Machine-learning estimates for known or invented materials.

We ran ML-r²SCAN+rVV10 on Lu2Bi2O (P4/mmm) and found that its bulk modulus of elasticity is 58 GPa.
When Sn5Cs2GeSe8 (P4_2/m) is calculated with ML-r²SCAN+rVV10, the bulk modulus of elasticity is 19 GPa.